These calculated values have been blurred a little, so none is exact

Formula	Space group	Case	Theory	Result
wurtzite GaN	P63mc	Fe on Ga's site next to interstitial N	approximate HSE06	pairing energy for Fe_Ga⁰ + Nᵢ¹⁺ -> (Fe_Ga-Nᵢ)¹⁺ (positive if bound) 0.38 eV
monoclinic HfO₂	P2₁/c	nitrogen–nitrogen complex (NO–NO)	approximate HSE06	pairing energy for N_O²⁺ + N_O²⁺ -> (N_O-N_O)⁴⁺ (positive if bound) 3.59 eV